{"compound": "Ba₃GaO", "space_group": "Pnma, No. 62", "system": "interstitial oxygen (Oᵢ) diffusion, path: the easiest", "method": "ML-r²SCAN on a learned potential's paths", "barrier height for migration [eV]": 0.62}
{"compound": "AlGe₃N₅", "space_group": "P2₁, No. 4", "method": "ML-r2SCAN", "formation enthalpy [eV atom⁻¹]": -0.44}
{"compound": "Hf₂Ti₄P₅", "space_group": "C2/m, No. 12", "method": "ML-r2SCAN", "shear modulus μ [GPa]": 85}
{"compound": "HfNb₃C₃N", "space_group": "P4/mmm, No. 123", "method": "ML-HSE06", "estimated band gap Eg [eV]": 0.00}
{"compound": "Si(111)/ScAg₄ interface, with segregated Sr", "method": "ML-r²SCAN with HSE06 band edges", "remark": "this method failed a lab check", "Schottky barrier to the conduction band [eV]": 0.34}
{"compound": "NbN(101̄1) [P6̄m2]/4H SiC(112̄0) interface", "method": "ML-r²SCAN+rVV10 with HSE06 band edges", "remark": "this method failed a lab check", "Schottky barrier to the conduction band [eV]": 1.59}
{"compound": "melt-quenched amorphous germanium-arsenic-selenium (20 at.% Ge, 26 at.% As and 54 at.% Se)", "method": "ML-HSE06", "remark": "a learned potential made the glass", "estimated gap without tail states [eV]": 2.13}
{"compound": "CaIn2As2", "space_group": "Cm", "method": "ML-r2SCAN", "high-frequency relative permittivity": 12.7}